Surrogate-model predictions for possibly hypothetical materials (not calculations).

ML-r2SCAN meta-GGA gives a-HfO2 with a crystalline Mo3FeC4 overlayer, with 2 interfacial O atoms per nm² (remark: a learned potential made the glass) a work of separation W_sep without relaxation of 2.70 J/m^2.

ML-r2SCAN meta-GGA gives a-HfO2 with a crystalline MoOs overlayer (remark: a learned potential made the glass) a work of separation W_sep without relaxation of 2.68 J/m^2.

ML-r2SCAN meta-GGA gives a-HfSiO4 with a MgV overlayer, with 2 interfacial O atoms per nm² (remark: a learned potential made the glass) a work of separation W_sep without relaxation of 1.68 J/m^2.

ML-r2SCAN meta-GGA predicts that a-ZrO2 with a MoCd overlayer (remark: a learned potential made the glass) has a work of separation W_sep without relaxation of 0.81 J/m^2.

ML-r2SCAN meta-GGA predicts that a-HfO2 with an IrRu overlayer (remark: a learned potential made the glass) has a work of separation W_sep without relaxation of 2.11 J/m^2.

ML-r2SCAN meta-GGA predicts that a-HfO2 with a CdZr overlayer, with 2 interfacial O atoms per nm² (remark: a learned potential made the glass) has a work of separation W_sep without relaxation of 2.98 J/m^2.

ML-r2SCAN meta-GGA predicts that a-Al2O3 with a CaIr overlayer, with 2 interfacial O atoms per nm² (remark: a learned potential made the glass) has a work of separation W_sep without relaxation of 2.47 J/m^2.

ML-r2SCAN meta-GGA gives a-SiO2 with a W3Mn overlayer (remark: a learned potential made the glass) a work of separation W_sep without relaxation of 1.85 J/m^2.

ML-r2SCAN meta-GGA predicts that IrPt on amorphous SiO2 (remark: a learned potential made the glass) has a work of separation W_sep without relaxation of 0.39 J/m^2.

ML-r2SCAN meta-GGA predicts that a-HfO2 with a largely disordered HfNi overlayer, with 4.5 interfacial O atoms per nm² (remark: a learned potential made the glass) has a work of separation W_sep without relaxation of 4.17 J/m^2.

ML-r2SCAN meta-GGA predicts that a-HfSiO4 with a crystalline Zr3HfC4 overlayer, with 7 interfacial O atoms per nm² (remark: a learned potential made the glass) has a work of separation W_sep without relaxation of 1.37 J/m^2.

ML-r2SCAN meta-GGA gives a-ZrO2 with a Ba3Re overlayer (remark: a learned potential made the glass) a work of separation W_sep without relaxation of 2.85 J/m^2.